Task: estimate the ML-DFT (r2SCAN) result for tetragonal TlPd2S2 in I4/mmm.
Answer: Debye temperature TD 179 K

Q: What does ML-DFT (r2SCAN) give for Zr3Au4As4 in Pm?
A: The resistivity–mean free path product along the best axis is 40.5 ×10⁻¹⁶ Ω m².

Task: estimate the ML-r²SCAN+rVV10 result for rhombohedral Tl3AsSe3 in R3m.
Answer: phonon cut-off frequency ν_max 258 cm⁻¹

Task: estimate the ML-r²SCAN+rVV10 result for orthorhombic Na2SrCl4 in Pbam.
Answer: volume per atom 25.6 Å^3/atom